Neural-network predictions (not first-principles results)

tetragonal LaOF(101)/trigonal SiO2(10-11) stack, lattice match 3 by ML-r²SCAN+rVV10 => shortest distance across the interface 1.55 Å
trigonal AlPO4(0001)/orthorhombic Cu3Sn(001) stack by ML-r²SCAN+rVV10 => shortest distance across the interface 2.04 Å
P63/mmc BN(0001) on C2/c CaAl4O7(100) by ML-r²SCAN+rVV10 => shortest distance across the interface 2.52 Å
tetragonal FePt(100)/hexagonal Ho(0001) stack by ML-r²SCAN+rVV10 => shortest distance across the interface 2.67 Å
rhombohedral B6O(01-12)/tetragonal AgTaF6(001) stack by ML-r²SCAN+rVV10 => shortest distance across the interface 1.48 Å
monoclinic HfS3(001)/rhombohedral Al2O3(0001) stack by ML-r²SCAN+rVV10 => shortest distance across the interface 2.71 Å
hexagonal Zr(0001)/cubic BeS(111)B stack, lattice match 2 by ML-r²SCAN+rVV10 => shortest distance across the interface 2.50 Å
orthorhombic SrZrO3(010)/cubic Sr3BiN(110) stack by ML-r²SCAN+rVV10 => shortest distance across the interface 2.14 Å
F-43m BAs(110) on Fd-3m Ge(100) by ML-r²SCAN+rVV10 => shortest distance across the interface 2.09 Å
cubic Ta(111)/monoclinic CoGe(001) stack by ML-r²SCAN+rVV10 => shortest distance across the interface 2.41 Å
cubic TiC(100)/orthorhombic Cs2Se3(010) stack by ML-r²SCAN+rVV10 => shortest distance across the interface 2.84 Å
InSe(0001) [P6_3/mmc]/tetragonal MgSb2O6(101) stack by ML-r²SCAN+rVV10 => shortest distance across the interface 2.91 Å
Fd-3m SrPd2(100) on P-3m1 MgO2H2(0001), fit 2 by ML-r²SCAN+rVV10 => shortest distance across the interface 2.25 Å
I41/amd Sn(100) on Fm-3m K2Pt(111) by ML-r²SCAN+rVV10 => shortest distance across the interface 2.75 Å
Pnma Ni2Ge(001) on Aea2 Si2CN4(100) by ML-r²SCAN+rVV10 => shortest distance across the interface 1.88 Å
F-43m BP(110) on I-42d CdGeAs2(110) by ML-r²SCAN+rVV10 => shortest distance across the interface 2.07 Å
F-43m GaAs(110) on I4/mmm Ca4Bi2O(001) by ML-r²SCAN+rVV10 => shortest distance across the interface 2.89 Å
cubic CoAl2O4(100)/orthorhombic BiTaO4(010) stack by ML-r²SCAN+rVV10 => shortest distance across the interface 1.82 Å
rhombohedral KPrTe2(10-14)/tetragonal SnO2(110) stack by ML-r²SCAN+rVV10 => shortest distance across the interface 2.34 Å
monoclinic SrBi2O4(100)/cubic CaO(100) stack by ML-r²SCAN+rVV10 => shortest distance across the interface 2.69 Å
P42/mnm SnO2(100) on Fm-3m PbSe(100) by ML-r²SCAN+rVV10 => shortest distance across the interface 2.59 Å
cubic NdSe(100)/tetragonal LaCuOS(001) stack by ML-r²SCAN+rVV10 => shortest distance across the interface 2.46 Å
I41md NbP(103) on Pm-3n V3Ge(110) by ML-r²SCAN+rVV10 => shortest distance across the interface 2.25 Å
orthorhombic Nb3B4(001)/cubic LiF(100) stack by ML-r²SCAN+rVV10 => shortest distance across the interface 2.35 Å
orthorhombic GeSe(100)/rhombohedral Zn2SiO4(21-31) stack by ML-r²SCAN+rVV10 => shortest distance across the interface 1.89 Å
cubic ErNiSb(110)/orthorhombic CaCl2(100) stack by ML-r²SCAN+rVV10 => shortest distance across the interface 2.47 Å
cubic CdSe(110)/cubic SrTiO3(110) stack by ML-r²SCAN+rVV10 => shortest distance across the interface 2.25 Å
orthorhombic PtSi(100)/tetragonal ZnSnAs2(110) stack by ML-r²SCAN+rVV10 => shortest distance across the interface 2.34 Å
W(111) [Pm-3n]/triclinic Fe3Al2Si3(001) stack by ML-r²SCAN+rVV10 => shortest distance across the interface 2.40 Å
cubic Ni(111)/trigonal Mg4Nb2O9(0001) stack by ML-r²SCAN+rVV10 => shortest distance across the interface 2.37 Å
cubic NaBr(110)/monoclinic As2Te3(201) stack by ML-r²SCAN+rVV10 => shortest distance across the interface 3.22 Å
rhombohedral CaSnO3(01-12)/rhombohedral Bi2GeTe4(0001) stack by ML-r²SCAN+rVV10 => shortest distance across the interface 2.92 Å